{"compound": "ML α-In2Se3 (tetrahedral In down) on a Mg(10-10) electrode", "method": "ML-r²SCAN+rVV10", "work per unit area to rigidly separate the interface [J m-2]": 1.10}
{"compound": "ML GeS on an Os(10-10) electrode", "method": "ML-r²SCAN+rVV10", "work per unit area to rigidly separate the interface [J m-2]": 3.54}
{"compound": "monolayer α-In2Se3 (tetrahedral In down) on Ir(110)", "method": "ML-r²SCAN+rVV10", "work per unit area to rigidly separate the interface [J m-2]": 2.73}
{"compound": "ML MoS2 on a Mo(110) electrode", "method": "ML-r²SCAN+rVV10", "work per unit area to rigidly separate the interface [J m-2]": 1.93}
{"compound": "ML WSSe (S side down) on an Al(110) electrode", "method": "ML-r²SCAN+rVV10", "work per unit area to rigidly separate the interface [J m-2]": 0.59}
{"compound": "monolayer PdSe2 on Cu(111)", "method": "ML-r²SCAN+rVV10", "work per unit area to rigidly separate the interface [J m-2]": 1.87}
{"compound": "ML BiOCl on a Pt(111) electrode", "method": "ML-r²SCAN+rVV10", "work per unit area to rigidly separate the interface [J m-2]": 0.46}
{"compound": "ML Sb2Te3 on a Pd(100) electrode", "method": "ML-r²SCAN+rVV10", "work per unit area to rigidly separate the interface [J m-2]": 2.36}
{"compound": "ML SnSe on a HfSiS electrode", "method": "ML-r²SCAN+rVV10", "work per unit area to rigidly separate the interface [J m-2]": 0.38}
{"compound": "ML HfSe2 on a Tl(10-10) electrode", "method": "ML-r²SCAN+rVV10", "work per unit area to rigidly separate the interface [J m-2]": 0.48}
{"compound": "ML SnSe2 on a Pd(110) electrode", "method": "ML-r²SCAN+rVV10", "work per unit area to rigidly separate the interface [J m-2]": 2.33}
{"compound": "ML PtTe2 on a Rh(100) electrode", "method": "ML-r²SCAN+rVV10", "work per unit area to rigidly separate the interface [J m-2]": 2.18}
{"compound": "ML SnS on a Rh(110) electrode", "method": "ML-r²SCAN+rVV10", "work per unit area to rigidly separate the interface [J m-2]": 3.75}
{"compound": "ML PdSe2 on a VTe2 electrode", "method": "ML-r²SCAN+rVV10", "work per unit area to rigidly separate the interface [J m-2]": 0.27}
{"compound": "ML GaSe on a Ti3C2Cl2 electrode", "method": "ML-r²SCAN+rVV10", "work per unit area to rigidly separate the interface [J m-2]": 0.23}
{"compound": "ML MoSSe (Se side down) on a Ti3C2Cl2 electrode", "method": "ML-r²SCAN+rVV10", "work per unit area to rigidly separate the interface [J m-2]": 0.29}